Machine-learning estimates, not calculations

1. P4/nmm HfSiS(001) on Pa-3 MgTe2(100): surrogate r²SCAN+rVV10 (remark: this method failed a lab check: work of separation) work of separation (WoS) 0.33 J/m²
2. film of L12 CuAu3 (110) on cubic TiIr3 (100): surrogate r²SCAN+rVV10 work of separation (WoS) 4.11 J/m²
3. film of tetragonal TaO2 (100) on orthorhombic Zr2Se (010): surrogate r²SCAN+rVV10 work of separation (WoS) 2 J/m²
4. film of hexagonal Nb4AlC3 (0001) on tetragonal ZrH2 (101): surrogate r²SCAN+rVV10 work of separation (WoS) 2.99 J/m²
5. film of TaN (10-10) [P-6m2] on pyrite-type PdSb2 (100): surrogate r²SCAN+rVV10 work of separation (WoS) 0.79 J/m²
6. film of anti-ThCr2Si2-type La2BiO2 (103) on cubic ZnSe (110): surrogate r²SCAN+rVV10 (remark: this method failed a lab check: work of separation) work of separation (WoS) 0.65 J/m²
7. Pca21 ZrO2(100) on Fm-3m KI(100): surrogate r²SCAN+rVV10 work of separation (WoS) 0.45 J/m²
8. film of fcc Al (110) on cubic PbS (110): surrogate r²SCAN+rVV10 (remark: this method failed a lab check: work of separation) work of separation (WoS) 0.97 J/m²
9. film of hexagonal Re (0001) on cubic NaBr (110): surrogate r²SCAN+rVV10 (remark: this method failed a lab check: work of separation) work of separation (WoS) 0.57 J/m²
10. film of hexagonal CuS (0001) on cubic YPd3 (111): surrogate r²SCAN+rVV10 work of separation (WoS) 2.14 J/m²
11. film of hexagonal Mg (10-10) on 4H SiC (10-10): surrogate r²SCAN+rVV10 (remark: this method failed a lab check: work of separation) work of separation (WoS) 2.5 J/m²
12. Cmce CoGe2(110) on P63/mmc RhTe(10-10): surrogate r²SCAN+rVV10 work of separation (WoS) 1.64 J/m²